Estimated by a model fitted to DFT

| Formula | Space group | System | Functional | Result |
|---|---|---|---|---|
| ZrO2 | P42/nmc | Ag(i) in the +2 charge state, tetragonal | surrogate r2SCAN | long-range migration barrier 1.91 eV |
| quartz-type GeO2 | - | B interstitial in charge state -1 | surrogate r2SCAN | migration barrier 2.08 eV |
| HfO2 | P21/c | interstitial W atoms in the +4 charge state, monoclinic | ML-predicted r2SCAN | migration barrier 2.8 eV |
| WC-type TaN | - | vacancy-mediated Mg_N (V_N partner) | ML-r2SCAN | energy barrier for diffusion (excluding formation) 4.63 eV |
| ZnSe | F-43m | 0 state of Ti_Zn–V_Zn pair, zinc-blende | ML-predicted r2SCAN | energy barrier for diffusion (excluding formation) 1.56 eV |
| Si | - | interstitial N atom in the 0 charge state, diamond-cubic | ML-predicted HSE06 | rate-limiting migration barrier 1.08 eV |
| SiC | P63mc | Cu_int^0, 4H | surrogate r2SCAN | rate-limiting migration barrier 0.97 eV |
| zinc-blende GaSb | - | Y_Ga-V_Ga pair, q = +3 | surrogate HSE06 | migration enthalpy 1.98 eV |
| Sc2O3 | Ia-3 | C migration by the vacancy mechanism, bixbyite, on O's site, paired with a vacancy of O, charge -2 | ML-r2SCAN | kinetic barrier to long-range diffusion 2.99 eV |
| cuprite Cu2O | - | mobile interstitial Pt, q = +2 | ML-estimated r2SCAN | migration barrier 1.17 eV |
| MgO | Fm-3m | P_Mg–V_Mg pair with charge +1, rock-salt | ML-estimated r2SCAN | migration barrier 3.26 eV |
| zinc-blende AlAs | - | interstitially diffusing C [+2] | ML-r2SCAN | migration enthalpy 0.98 eV |
| GaAs | F-43m | interstitial S atom [+2], zinc-blende | surrogate r2SCAN | hopping barrier for long-range diffusion 1.35 eV |
| ZnS | F-43m | beryllium migration by the interstitial mechanism, zinc-blende, charge 0 | ML-predicted HSE06 | migration barrier 0.96 eV |
| fluorite CaF2 | - | Sb interstitial, q = -1 | ML-r2SCAN | rate-limiting migration barrier 0.7 eV |
| In2O3 | - | Ta atom at an interstitial site [+4], bixbyite | ML-r2SCAN | migration barrier 1.68 eV |